None of the values below was calculated or measured; each is a machine-learned estimate of what the named method would yield. Some random noise has been added.

The ML-estimated r2SCAN+rVV10 value of the relaxed work of adhesion for the TiN(001)/ReB2(11-20) (rhenium diboride structure) interface with Mg at a coverage of 0.46 ML (remark: this method has passed no lab check, and failed one on pairs that react) is 2.02 J/m2.
For the impurity-modified work of separation for Cr(110) on TiSi-ended Ti5Si3(10-11) (Mn5Si3 structure) with 9.0e14 H atoms per square centimetre where the two meet (remark: not checked against measurements), the ML-estimated r2SCAN value is 3.0 J/m².
The ML-estimated r2SCAN value of the relaxed interfacial work of separation for Mo(110)/Ti-ended tetragonal perovskite-type PbTiO3(100) with an amount of F equivalent to 1.00 ML between film and substrate (remark: not checked against measurements) is 0.48 J/m2.
The predicted film-substrate work of separation (including relaxation, with the impurity remaining on the surface where it is more stable) for Y(0001) bonded to MgO(001) (rock salt structure) with a sheet density of 6.8e14 S atoms per cm² in between (remark: this method failed a lab check: a work of adhesion's change between two substrates), using ML-estimated r2SCAN+rVV10, is 0.6 J/m2.
In the ML-estimated r2SCAN+rVV10 description of the Ta(110)/tetragonal zirconia-type ZrO2(001) stack with Zr at 0.60 monolayer coverage between the layers (remark: this method failed a lab check: a work of adhesion's change between two substrates), the relaxed work of separation (impurity left on the energetically preferred surface) is 2.8 J/m2.
Property: interfacial work of separation; system: Zn(0001) on W-ended WC(0001) (tungsten carbide structure) with 7.8 F atoms per square nanometre where the two meet (remark: not checked against measurements); ML-estimated r2SCAN value: about 0.7 J/m².
If ML-estimated r2SCAN+rVV10 is used for the RuAl(110)/LaAlO3(10-14) (rhombohedral perovskite structure) stack with H at an areal density of 3.7 nm^-2 between the layers (remark: this method failed a lab check: a work of adhesion's change between two substrates), the resulting relaxed work of separation is 1.53 J/m².
Going by ML-estimated r2SCAN, the impurity-modified work of separation for Mo(110) on Sr-ended orthorhombic perovskite-type SrHfO3(010) with S at an areal density of 12.0 nm^-2 between them (remark: not checked against measurements) should be about 0.37 J/m2.
For reference, the ML-estimated r2SCAN+rVV10 relaxed adhesion energy (work per area to split the interface, minimized over which surface keeps the impurity) for W(110) on rock salt-type ZrC(001) with C at 2.3 atoms per nm² trapped beneath the film (remark: this method has passed no lab check, and failed one on pairs that react) is 3.8 J/m².
The table lists the ML-estimated r2SCAN+rVV10 work of adhesion (energy per area to part the interface into relaxed surfaces, leaving the impurity where the energy is lower) for the Ta(110)/Al-ended Ti2AlN(0001) (211 MAX structure) boundary decorated with B impurities at 2.6e14 cm⁻² (remark: this method has passed no lab check, and failed one on pairs that react) as 4.33 J/m².
Applied to a layer of Pt(111) on a substrate of TiSi-ended Mn5Si3-type Ti5Si3(0001) with 6.3 atoms/nm² of Cl sandwiched between them (remark: this method has passed no lab check, and failed one on pairs that react), ML-estimated r2SCAN+rVV10 gives the work of adhesion (energy per area to part the interface into relaxed surfaces, leaving the impurity where the energy is lower) as 0.9 J/m2.
